Estimates, from a fitted model

ML-estimated lattice thermal conductivity [W/(m K)]
N4B | 13.9
samarium beryllium arsenide SmBeAs | 12.1
hafnium vanadium rhodium antimonide HfV0.97Rh0.03Sb | 7.2
Y2Mn7SiGe6 | 4.20
CeZn0.186Mn0.744Sb2 | 1.63
Te0.6S0.4 | 1.49
TeAsRu | 9.8
europium silver germanide EuAgGe (P6_3/mmc) | 1.86